Estimated by a model fitted to DFT

When Mg (0001) on a SiO2 (0001) (quartz type) substrate is calculated with ML-estimated r2SCAN+rVV10 (remark: this method failed a lab check: a work of adhesion's change between two substrates), the interface separation energy is 0.2 J m⁻².